Neural-network predictions (not calculations):

Calculations on Cd(OH)F (P212121, orthorhombic) with ML-r²SCAN+rVV10 yield a bulk modulus B0 of 79 GPa.

Calculations on Ag2ZnSnS4(001) covered by Mg2Ge(110) with ML-r²SCAN+rVV10 with HSE06 band edges yield a band offset VBM(film) − VBM(substrate) of 1.2 eV.